Pt3Sn (111) on top of Mo2N (100) by ML-r²SCAN+rVV10 (remark: this method failed a lab check) => work of separation W_sep 3.34 J m-2
Hf (0001) on top of ZrSi (111) by ML-r²SCAN+rVV10 (remark: this method failed a lab check) => work of separation W_sep 3.59 J m-2
TiN (001) on top of NbC (110) by ML-r²SCAN+rVV10 (remark: this method failed a lab check) => work of separation W_sep 2.70 J m-2
Nb (110) on top of ZnTiO3 (10−14) by ML-r²SCAN+rVV10 (remark: this method failed a lab check) => work of separation W_sep 2.41 J m-2
CuPd (110) on top of Al-terminated V2AlC (0001) by ML-r²SCAN+rVV10 (remark: this method failed a lab check) => work of separation W_sep 3.98 J m-2
Cr (110) on top of Ti-terminated Ti3SiC2 (0001) by ML-r²SCAN+rVV10 (remark: this method failed a lab check) => work of separation W_sep 4.45 J m-2
AgMg (110) on top of PbO (001) by ML-r²SCAN+rVV10 (remark: this method failed a lab check) => work of separation W_sep 0.43 J m-2
Tl (0001) on top of NbC (001) by ML-r²SCAN+rVV10 (remark: this method failed a lab check) => work of separation W_sep 1.01 J m-2
Co(0001) on SrSnO3(001) (orthorhombic perovskite structure) by ML-r²SCAN+rVV10 (remark: this method failed a lab check) => work of separation W_sep 2.00 J m-2
Mo (110) on top of ε-TaN-type TaN (10−11) by ML-r²SCAN+rVV10 (remark: this method failed a lab check) => work of separation W_sep 4.12 J m-2
Mg (0001) on top of RuB2 (110) by ML-r²SCAN+rVV10 (remark: this method failed a lab check) => work of separation W_sep 2.62 J m-2
Rh (111) on top of PbF2 (110) by ML-r²SCAN+rVV10 (remark: this method failed a lab check) => work of separation W_sep 0.76 J m-2